Q: What does ML-r2SCAN+rVV10 with HSE06 band edges give for SiC2N4(100)/HfSe3(001)?
A: The valence band offset of SiC2N4 with respect to HfSe3 is -1.64 eV.

Task: estimate the ML-r2SCAN+rVV10 with HSE06 band edges result for Ba2ZnN2(001)/Y2SiO5(10-1).
Answer: valence band offset of Ba2ZnN2 with respect to Y2SiO5 3.79 eV

Q: What does ML-r2SCAN+rVV10 with HSE06 band edges give for P-4m2 Si3Ge(112) [diamond structure (110)] on Pnma SrHfO3(001)?
A: The valence band offset of Si3Ge with respect to SrHfO3 is 4.33 eV.

Task: estimate the ML-r2SCAN+rVV10 with HSE06 band edges result for Pa-3 PtP2(110) on Pnma YScO3(100).
Answer: valence band offset of PtP2 with respect to YScO3 2.60 eV

Q: What does ML-r2SCAN+rVV10 with HSE06 band edges give for SrZn2As2(10-11)/AgAlSe2(110), fit 2?
A: The valence band offset of SrZn2As2 with respect to AgAlSe2 is 1.38 eV.

Task: estimate the ML-r2SCAN+rVV10 with HSE06 band edges result for Te(10-10)/BaSnO3(100), fit 2.
Answer: valence band offset of Te with respect to BaSnO3 2.18 eV

Q: What does ML-r2SCAN+rVV10 with HSE06 band edges give for I4/mmm Ba2ZrS4(001) on Fd-3m La2Hf2O7(110)?
A: The valence band offset of Ba2ZrS4 with respect to La2Hf2O7 is 1.76 eV.

Q: What does ML-r2SCAN+rVV10 with HSE06 band edges give for Cr2O3(0001)/ZrS2(0001)?
A: The valence band offset of Cr2O3 with respect to ZrS2 is -0.20 eV.

Q: What does ML-r2SCAN+rVV10 with HSE06 band edges give for R-3m Sb2Te2Se(0001) on Fd-3m La2Zr2O7(110)?
A: The valence band offset of Sb2Te2Se with respect to La2Zr2O7 is 1.88 eV.

Task: estimate the ML-r2SCAN+rVV10 with HSE06 band edges result for F-43m ZnS(110) on R-3m RbLaS2(0001).
Answer: valence band offset of ZnS with respect to RbLaS2 -3.03 eV

Task: estimate the ML-r2SCAN+rVV10 with HSE06 band edges result for BaAgP(0001)/BaGeF6(10-10).
Answer: valence band offset of BaAgP with respect to BaGeF6 7.04 eV

Q: What does ML-r2SCAN+rVV10 with HSE06 band edges give for KNbO3(010)/CoF2(100)?
A: The valence band offset of KNbO3 with respect to CoF2 is -0.52 eV.